(Al₂O₃)₀.₃₉₉(TiO₂)₀.₆₀₁ glass was studied in ML-r²SCAN (remark: a learned potential made the glass), where its static dielectric constant equals 16.0.
Within an ML model of a learned potential, amorphous Ge37Ga15S48 is found to have a density of 3.66 g/cm³.
Within ML-HSE, KTl4Al5Ge5O20 (space group P-4) is found to have a static dielectric constant of 11.3.
Within ML-r²SCAN, a neutral vacant copper site (VCu) in Cu6 Mo1 S8 Si1 (space group #216) (at the Cu-rich extreme) is found to have a formation energy of 0.87 eV.
Within ML-r²SCAN, Er3CuAl3Si2 (space group P-62m) is found to have a formation energy of -0.69 eV/atom.
Within ML-r²SCAN, Au2 In1 La2 (space group #127) is found to have a phonon-limited resistivity at 300 K of 71 μΩ cm.
Within ML-r²SCAN, RbCaZrF7 (space group Cmcm) is found to have a hole mass of 15.6 m_e.
Mg1 Ni1 Ru1 S9 Zn4(112̄0) surface (space group #156) was studied in ML-r2SCAN+rVV10, where its ionization energy equals 5.46 eV.
Within ML-r2SCAN+rVV10 with HSE06 band edges, interstitial sulfur (Sᵢ) in Ag2 Ge1 S2 Se2 Sr1 (space group #5) (growth conditions most conducive to defect formation) (remark: further charges may be stable) is found to have a formation energy with Fermi level in mid gap of 0.81 eV.
Within ML-HSE, amorphous Si43La28Ta15Sc14 oxide (remark: a learned potential made the glass) is found to have an estimated gap with tail states of 5.49 eV.
Within ML-r2SCAN+rVV10 with HSE06 band edges, bcc Ra (100) on c-BN (110) (remark: this method failed a lab check) is found to have an electron barrier of 1.67 eV.
Within ML-r2SCAN+U and HSE06, SrCa7V6O14 (space group P21) is found to have an electronic permittivity of 4.43.